At the ML-r2SCAN level, Na2MgSnSe4 (I-42m) shows an energy of formation of -1.05 eV per atom.
According to ML-r2SCAN with HSE06 band edges, chlorine in an interstitial position in indium phosphide (InP) (P6_3mc, no. 186) (in the growth that favours it most) (remark: further charges may be stable) has a formation energy with Fermi level in mid gap of 2.59 eV.
According to ML-r2SCAN+rVV10, amorphous Sr57Si30Nb13 oxide (remark: a learned potential made the glass) has a formation energy of -3.21 eV/atom.
At the ML-r2SCAN with HSE06 band edges level, the VNi3–Si(110) interface, with Pt segregated at the interface (remark: this method failed a lab check) shows an electron barrier of 0.68 eV.
According to ML-r2SCAN+rVV10, K4Ba2GeP4 (Cc, no. 9) has a bulk modulus of 28.6 GPa.
According to ML-r2SCAN+U, Cd4Ti11O26 (011) (P1, no. 1) has a surface energy of 1.00 J/m².
At the ML-r2SCAN level, Fe31ZrN32 (P6_3/m, no. 176) shows an energy of formation of -0.13 eV per atom.
At the ML-r2SCAN level, Mg2Te2O7 (Cm, no. 8) (at 300 K) shows an isotopically pure lattice thermal conductivity of 3.5 W/(m K).